Properties predicted by machine learning for possibly hypothetical materials (not first-principles results).

La4IrO6 [R-3c], lanthanum vacancy diffusion, path: the easiest | ML-r²SCAN on a learned potential's paths | migration barrier 2.07 eV
ZrCuScS3 [Cmcm], Cu migration by the vacancy mechanism, charge: 1, path: the easiest | ML-HSE06 on a learned potential's paths | migration barrier 1.30 eV